Estimates, from a fitted model

For each compound: ML-estimated bulk modulus [GPa]; ML-estimated atomic volume [Å³]; ML-estimated melting point T_m [K]; ML-estimated energy of formation [eV per atom]; ML-estimated hardness [GPa]
Cs2Zr16Ti2Zn 62 24.9 1482 -0.07 3.35
P4/nmm Li2AsSiO5 81 10.56 1294 -2.41 6.4
BiGeTe3 34.9 32.2 840 -0.18 0.96
Al0.92Mn0.08B1.97 176 8.55 1739 -0.16 14.7
V2Ge0.15As0.85C 202 11.87 2070 -0.56 6.5
NaCu4O4 83 11.28 1184 -0.91 3.93
BaTi4Cu3S12 79 18.98 1286 -1.27 2.77
Tl3InGeO8 144 13.16 1336 -1.24 5.5
ZrOF2 106 12.12 1803 -4.01 6.6
BaNi5 107 15.07 1474 -0.07 3.52
P21/c MgCuSe2O8 51 12.67 978 -1.25 4.86
Sr3Li3GaF12 62 12.70 1110 -3.67 2.01
Fd-3m KCaNi2F7 73 13.20 1388 -2.93 2.83
Ca1.01Sn1.01Fe0.01Si0.392Ge0.588O5 124 12.48 1734 -2.55 6.6
Co4Sb2O9 169 10.99 1793 -1.49 7.9
TmSiFe4 145 13.95 1682 -0.34 7.8